Estimated by a model fitted to DFT

cubic CsCl(100) covered by cubic CoGa(110) / surrogate r2SCAN+rVV10 (remark: this method failed a lab check: work of separation) / work of separation W_sep 0.43 J/m2
pyrite-type PdSb₂(100) covered by CsCl-type TiRe(100) / surrogate r2SCAN+rVV10 / work of separation W_sep 2.94 J/m2
tetragonal Sr₃SiO₅(101) covered by wurtz-stannite AgCd₂GaS₄(100) / surrogate r2SCAN+rVV10 / work of separation W_sep 1.12 J/m2
TiN(001)/VSi₂(112̄1) (C40 structure) stack / surrogate r2SCAN+rVV10 (remark: this method has passed no lab check, and failed one on pairs that react) / work of separation W_sep 1.95 J/m2
tetragonal NbAs(101) covered by cubic NiAl(110) / surrogate r2SCAN+rVV10 / work of separation W_sep 2.61 J/m2
P-3m1 TiSe2(0001) on R-3 Ba2BiSbO6(01-12) / surrogate r2SCAN+rVV10 (remark: this method failed a lab check: work of separation) / work of separation W_sep 0.38 J/m2
P63/mmc Li3As(10-10) on R-3m RbLuS2(10-14) / surrogate r2SCAN+rVV10 / work of separation W_sep 0.54 J/m2
P-3m1 Ta2C(10-10) on P-3m1 PtSe2(0001) / surrogate r2SCAN+rVV10 / work of separation W_sep 2.78 J/m2
rhombohedral RbHoO₂(101̄1) covered by yellow TlI(111) / surrogate r2SCAN+rVV10 / work of separation W_sep 0.65 J/m2
Pd(001)/MgSiN₂(100) (β-NaFeO2 structure) stack / surrogate r2SCAN+rVV10 (remark: this method failed its lab check) / work of separation W_sep 2.44 J/m2
tetragonal SnO(001) covered by orthorhombic Ta₅B₆(010) / surrogate r2SCAN+rVV10 (remark: this method failed a lab check: work of separation) / work of separation W_sep 1.39 J/m2
I4/mmm HfH2(112) on P63/mmc La(0001) / surrogate r2SCAN+rVV10 / work of separation W_sep 2.37 J/m2
ε-Ni₃N(101̄1) covered by cubic HoTl(110) / surrogate r2SCAN+rVV10 / work of separation W_sep 3.6 J/m2
Pm-3n Nb3Au(110) on Fd-3m Lu2Ti2O7(110) / surrogate r2SCAN+rVV10 (remark: this method failed a lab check: work of separation) / work of separation W_sep 1.97 J/m2
wurtzite-derived Mg₂PN₃(100) covered by hexagonal Co(101̄1) / surrogate r2SCAN+rVV10 (remark: this method failed a lab check: work of separation) / work of separation W_sep 1.23 J/m2
I-42d MgGeP2(001) on F-43m CdS(110) / surrogate r2SCAN+rVV10 / work of separation W_sep 1.08 J/m2